Machine-learning estimates, not calculations

Nb2B3(010)/ZnP2(001) interface by ML-predicted r²SCAN+rVV10 (remark: this method failed a lab check: work of separation) → work of separation 2.03 J/m²
TaSb2(10-1)/Pt3Ge(101) interface by ML-predicted r²SCAN+rVV10 → work of separation 1.93 J/m²
ScBO3(10-14)/MgWO4(010) interface by ML-predicted r²SCAN+rVV10 → work of separation 0.79 J/m²
R32 Ni3S2(01-12) on Pnma MoO3(100) by ML-predicted r²SCAN+rVV10 (remark: this method failed a lab check: work of separation) → work of separation 1.49 J/m²
Cmcm CaTi2O4(010) on P4/mbm RbAlF4(100) by ML-predicted r²SCAN+rVV10 (remark: this method failed a lab check: work of separation) → work of separation 1 J/m²
GaP(100)/CaCN2(01-12) interface by ML-predicted r²SCAN+rVV10 → work of separation 0.76 J/m²
perovskite CaSnO3(100)/SrF2(110) interface by ML-predicted r²SCAN+rVV10 → work of separation 1.01 J/m²
Ag(110)/ThIr5(10-10) interface by ML-predicted r²SCAN+rVV10 → work of separation 2.57 J/m²
Fm-3m YH2(110) on R-3c InF3(01-12) by ML-predicted r²SCAN+rVV10 (remark: this method failed a lab check: work of separation) → work of separation 3.26 J/m²
Pm-3m YMg(110) on Fd-3m YPt2(111) by ML-predicted r²SCAN+rVV10 → work of separation 3.4 J/m²
P63/mmc Tm(10-11) on Fm-3m HfN(100) by ML-predicted r²SCAN+rVV10 → work of separation 2.49 J/m²
NdZn(100)/ThN(100) interface by ML-predicted r²SCAN+rVV10 → work of separation 2.58 J/m²
P-43m Cu3NbS4(110) on Fm-3m NaI(110) by ML-predicted r²SCAN+rVV10 → work of separation 0.51 J/m²
HoTl(110)/InGa3N4(010) [wurtzite (11-20)] interface by ML-predicted r²SCAN+rVV10 (remark: this method failed a lab check: work of separation) → work of separation 2.24 J/m²
Ta(111)/Cu(111) interface by ML-predicted r²SCAN+rVV10 → work of separation 3.58 J/m²
KNO3(11-20)/In4Sn3O12(001) interface by ML-predicted r²SCAN+rVV10 → work of separation 0.76 J/m²